These calculated values have been blurred a little, so none is exact.

Applied to a bilayer with PtSTe on top of PtTeSe (remark: this method failed a lab check: barrier for holes), approximate r2SCAN+rVV10 with HSE06 band edges gives the valence band discontinuity ΔE_v (positive if higher in PtTeSe) as about -0.59 eV.
Within approximate r2SCAN+rVV10 with HSE06 band edges, the valence band discontinuity ΔE_v (positive if higher in GaS) for a bilayer with MoTeS on top of GaS (remark: this method failed a lab check: barrier for holes) comes to about -0.5 eV.
Approximate r2SCAN+rVV10 with HSE06 band edges puts the valence band discontinuity ΔE_v (positive if higher in phosphorene) for WSeTe on phosphorene (remark: this method failed a lab check: barrier for holes) at -1.06 eV.
Within approximate r2SCAN+rVV10 with HSE06 band edges, the valence band discontinuity ΔE_v (positive if higher in Bi₂Te₂S) for MgAl2S4 on Bi2Te2S (remark: this method failed a lab check: barrier for holes) comes to about 0.25 eV.
Approximate r2SCAN+rVV10 with HSE06 band edges predicts the valence band discontinuity ΔE_v (positive if higher in BiI₃) for a bilayer with MoSeTe on top of BiI₃ (remark: this method failed a lab check: barrier for holes) to be about -1.80 eV.
